# A fitted model's guesses (not calculations)

Calculations on orthorhombic Mg2Mn3Ge5Cl12F18 (space group Imma) with ML-r2SCAN+U yield a bulk modulus B0 of 26 GPa.
With ML-r2SCAN+rVV10, we obtain for orthorhombic Lu5Si5Pt2Rh3 (space group Pnma) a bulk modulus B0 of 149 GPa.